# Surrogate-model predictions for known or invented materials

At the ML-r2SCAN level, Ti2CoIr2CuIn2 (P-4m2) shows a resistivity times mean free path along best axis of 14.7 ×10⁻¹⁶ Ω m².

According to ML-r2SCAN, La2HfCo3Si4 (P-4m2) has a resistivity times mean free path along best axis of 17.4 ×10⁻¹⁶ Ω m².

According to ML-r2SCAN, V3Ga21Te3C4 (I-4m2) has a resistivity times mean free path along best axis of 43.1 ×10⁻¹⁶ Ω m².

According to ML-r2SCAN, PdNiCu6 (P4/mmm) has a resistivity times mean free path along best axis of 8.7 ×10⁻¹⁶ Ω m².